Read every value below as a machine-learned estimate of what the stated method would give, not as a calculation or measurement. Some random noise has been added.

If surrogate HSE06 is used for one Na atom in an interstitial position and Zr at an interstitial site side by side in hafnon, HfSiO4, the resulting neutral-state binding energy is -0.41 eV.
Surrogate r2SCAN puts the solute segregation energy (energy with the dopant at its preferred interface site less that with it in the semiconductor) for an interface between Sr and Ge(001) containing interstitial W (remark: an idealized interface) at -2.7 eV.
Evaluating the energy of segregation (dopant at the optimal interface site minus dopant in the semiconductor) for an extra F atom between lattice sites at the buried interface of Zr3Au (relaxed from COD 1510331)-covered Si(110) (remark: an idealized interface) with surrogate r2SCAN gives about -1.3 eV.
For a system consisting of Te occupying one O site and interstitial Zr side by side in bixbyite In2O3, the surrogate HSE06 neutral-pair binding energy is -0.4 eV.
Surrogate r2SCAN puts the work of separation for an overlayer of Os(0001) on Ni2Si(210) (Co2Si structure) with Cl at a dose of 1.4e15 cm^-2 at the buried interface (remark: not checked against measurements) at 1.5 J/m².
Note that the surrogate HSE06 binding energy (neutral pair relative to its separate neutral parts, positive if bound) for an added Al atom on top of the layer immediately neighbouring the F adatom in monolayer MoS2 is 4.8 eV.
Density functional theory with surrogate HSE06 puts the trap binding energy (last interstitial only, all species neutral, positive if trapped) for a monovacancy with two B substituted in its first shell in germanium after capturing interstitial Cr at about 4.1 eV.
With exchange and correlation described by surrogate HSE06, the pair binding energy (energy of the isolated neutral defects minus that of the neutral pair) for substitutional O on the As site in the first coordination shell of Mo on the B sublattice in zinc-blende BAs is 2.62 eV.
Surrogate r2SCAN dopant segregation energy for the vanadium interstitial at the buried interface of Pb (fcc)-covered Si(001) (remark: an idealized interface): -0.79 eV.
In surrogate r2SCAN, the best-site segregation energy associated with an interstitial Ti atom at an interface site in the amorphous Ti0.8Si0.2O2/SiGe(001) stack (remark: an idealized interface; a learned potential made the glass) is -3.7 eV.
